Mg8AuGa2 in Immm; ML-r2SCAN meta-GGA; shear modulus of elasticity 26.7 GPa
Rb₄CdCl₆ in R3̄c, no. 167; ML-r²SCAN+rVV10; hole effective mass mh* 12.3 m0
Y₂Ir₂Ga in C2/c, no. 15, V(Ir)⁰ defect, Ir-rich; ML-r2SCAN meta-GGA; E_form 2.23 eV
Si₀.₄₅Ga₀.₃₂Nb₀.₁₃Zr₀.₁OxNy glass (N/(N+O) = 0.09); ML-r²SCAN+rVV10 (remark: a learned potential made the glass); elastic modulus 85 GPa
Cs₂NbBr₄F₂ in C2/m, no. 12; ML-r²SCAN+rVV10; hole effective mass mh* 35 m0
Si₀.₇₈Mg₀.₁₇Na₀.₀₅O₁.₇₅₅ glass; ML-r²SCAN+rVV10 (remark: a learned potential made the glass); elastic modulus 69 GPa
YZr₄Ta₂CrC₇ in P3̄m1, no. 164; ML-r2SCAN meta-GGA; unscreened plasma frequency 2.38 eV
Y₂Pt₄GaPb(101̄0) in P3̄m1, no. 164; ML-r2SCAN meta-GGA; surface energy per unit area 1.26 J m-2